Output of a DFT surrogate for known or invented materials (not simulated directly).

Crystal & Symmetry & Theory & E_CB2 − E_CB1 [eV] \\
\hline
Al2 Br3 K1 & Fm-3m & ML-r²SCAN+rVV10 & 0.48 \\
As3 Cs1 O12 Pt1 Te3 & C2/c & ML-r2SCAN meta-GGA & 0.14 \\